Throughout this document, values are a machine-learned model's estimates of what the named functional would produce, not calculations or measurements. Some random noise has been added.

The value we adopt for the estimated HSE06 hybrid DFT complex binding energy (neutral defects, energy cost of separating the pair) of a manganese dopant on a silicon site complexed with a silicon vacancy (Mn$_\text{Si}$–V$_\text{Si}$) in zircon (ZrSiO$_{4}$) is 2.02 eV.
Next is an arsenic-on-oxygen substitution neighboring silver in an interstitial position (As_O–Ag_i) in tetragonal germanium oxide, where estimated HSE06 hybrid DFT puts the binding energy (positive if they attract) (between neutral defects) at 3.0 eV.
Result for an Al self-interstitial paired with Au at an interstitial site in zinc blende aluminium arsenide (F-43m), estimated HSE06 hybrid DFT level, binding energy (positive if they attract) (between neutral defects): about 1.3 eV.
Estimated HSE06 hybrid DFT predicts the E_bind (neutral defects, energy released on pairing) for a nearest-neighbor Feᵢ–Auᵢ pair in 2H-AlN to be about 2.9 eV.
At the estimated HSE06 hybrid DFT level, the E_bind (neutral pair from neutral constituents, energy cost of separating the pair) for the C–Cl complex (C(Sn)–Cl(O)) in cassiterite (SnO2) is about 2.45 eV.
As for the nearest-neighbour configuration of the Hf_Te substitutional defect and an added tungsten atom on top of the layer in 1L molybdenum ditelluride, the neutral-pair binding energy with estimated HSE06 hybrid DFT comes out at 1.60 eV.
Within estimated HSE06 hybrid DFT, the binding energy (positive if they attract) (between neutral defects) for a S-on-Se substitution complexed with a Sr-on-W substitution in 2H-tungsten(IV) selenide comes to about 0.1 eV.
Q: What is the estimated HSE06 hybrid DFT binding energy E_b for neutral pair from neutral constituents (isolated defects minus complex) for a Sb–vacancy defect pair (Sb_Y–V_Y) in cubic Y2O3 (Ia-3)? A: 5.92 eV.
The complex binding energy for neutral defects (> 0 is attractive) for a Cd–Zn defect pair (Cd$_{\mathrm{Zr}}$–Zn$_{\mathrm{i}}$) in zirconium orthosilicate (ZrSiO$_4$) (I4$_1$/amd), according to estimated HSE06 hybrid DFT, is 6.58 eV.
The binding energy (positive if they attract) (between neutral defects) that estimated HSE06 hybrid DFT assigns to the Cr_Ga–C_As complex in gallium arsenide is 0.49 eV.
As for F on O's site next to interstitial Ni in rutile SnO2 (P42/mnm), the association energy (energy cost of separating the pair) for neutral pair from neutral constituents with estimated HSE06 hybrid DFT comes out at about -0.17 eV.
The entry for Cr at an interstitial site complexed with a vacant Ga site in CuAu-I ordered InGaAs2 (P-4m2, alloy in an ordered configuration) records the estimated HSE06 hybrid DFT binding energy E_b (positive = bound) for neutral pair from neutral constituents as 3.50 eV.
[estimated HSE06 hybrid DFT] The pair binding strength (energy by which the neutral pair lies below its separate neutral constituents) for a defect pair in 1L tungsten disulfide with silicon at a site normally held by S next to an adsorbed titanium atom is about 2.9 eV.
Estimated complex binding energy (neutral pair from neutral constituents, positive if bound) for vanadium on In's site next to interstitial Cr in bixbyite In2O3 (Ia-3) (estimated HSE06 hybrid DFT): 1.73 eV.
The entry for the H$_\text{O}$-Zr$_\text{i}$ associate in rutile GeO$_{2}$ records the estimated HSE06 hybrid DFT binding energy (positive if they attract) (between neutral defects) as about 1.54 eV.
The binding energy (positive if they attract) (between neutral defects) that estimated HSE06 hybrid DFT assigns to the Mo(Ga)–O(Sb) complex in zinc-blende GaSb (F-43m) is 1.1 eV.
Note that the estimated HSE06 hybrid DFT binding energy of the complex for neutral pair from neutral constituents (energy cost of separating the pair) for a defect pair of an indium vacancy defect and strontium incorporated on the indium sublattice in zinc blende indium monophosphide (No. 216) is 0.97 eV.
